crystal & space group & theory & largest principal plasma frequency [eV] \\
\hline
Cu3TaO6 & P2_1/c & ML-DFT (r2SCAN) & 0.66 \\
IrGa3 & Pmmn & ML-DFT (r2SCAN) & 5.79 \\
La2SiBiC2 & C2/m & ML-DFT (r2SCAN) & 4.63 \\
Ca3Mn2In3 & P-62m & ML-DFT (r2SCAN) & 4.81 \\